| compound | symmetry | functional | shear modulus G [GPa] |
|---|---|---|---|
| V5N6 | P6_3/mcm, #193 | ML-r²SCAN | 202 |
| Th3Pd4Rh3Au2 | Cmcm, #63 | ML-r2SCAN+rVV10 | 53 |
| CuFeInO4 | Imma | ML-r2SCAN+U | 57 |
| Sr5Ta6O20 | R3c | ML-r2SCAN+rVV10 | 81 |
| Zr3RuO8 | P2/m, #10 | ML-r2SCAN+U | 92 |
| Sc2InGaNiSn4 | Cmmm, #65 | ML-r²SCAN | 40.5 |
| CaYIn4O8 | R3m | ML-r2SCAN+U | 37.5 |
| Bi7ScTi6O24 | P-1 | ML-r²SCAN | 57 |
| Mg2Hf5N8 | C2/m, #12 | ML-r²SCAN | 137 |
| Pd7CdAs2 | I4/mmm, #139 | ML-r²SCAN | 41.9 |
| Sc2Ag3Sb3 | Cmcm, #63 | ML-r2SCAN+rVV10 | 25.9 |
| ErAl3Ga8Ni7 | Pnma | ML-r²SCAN | 71 |